Approximate values from a learned model for real and hypothetical materials.

[ML-r2SCAN with HSE06 band edges] monoclinic Cu2CdSiTeS3 (Cm, monoclinic), Gd incorporated on the Cd sublattice, in the growth that favours it most (remark: further charges may be stable): E_form (EF at midgap) = 1.14 eV
[ML-r2SCAN+rVV10 with HSE06 band edges] Ag(111) coating on InTaO4(−111) (wolframite type): n-type SBH = 2.15 eV
[ML-r2SCAN meta-GGA] TaY/Al2O3 interface (remark: a learned potential made the glass): rigid work of separation = 3.49 J m-2
[ML-r2SCAN+rVV10 with HSE06 band edges] Pd(111) (Fm-3m)/AgCoO2(0001) (P63/mmc) interface (remark: this method failed a lab check): n-type SBH = 1.62 eV
[ML-r2SCAN meta-GGA] monoclinic Li2PtO3 (C2/m, monoclinic) (remark: without LO-TO splitting): top zone-centre optical mode = 615 cm-1
[ML-r2SCAN meta-GGA] rhombohedral Sc2InSe (R3m, rhombohedral): bulk elastic modulus = 71 GPa
[ML-r2SCAN+rVV10] orthorhombic Ca11GaSb9 (Iba2, orthorhombic): E_f = -1.15 eV/atom
[ML-r2SCAN with HSE06 band edges] interface between Ti2N and Ga2AsP(110) (remark: this method failed a lab check): n-type SBH = 0.97 eV
[ML-r2SCAN+U] Sr2Ca6Mn7TiO24 (P1): shear modulus = 111 GPa
[ML-r2SCAN+rVV10] SnO2(100) (P42/mnm)/ZrPtGe(100) (Pnma), fit 2 (remark: this method failed a lab check): work per unit area to separate the interface into two free surfaces = 3.54 J m-2
[ML-r2SCAN meta-GGA] triclinic CaCdSi3O8 (P-1, triclinic), neutral Cd-site vacancy, Cd-rich: E_f = 7.11 eV
[ML-r2SCAN meta-GGA] monoclinic Ca3Hf6Ag2Te3O26 (Pc, monoclinic): me* = 1.04 m_e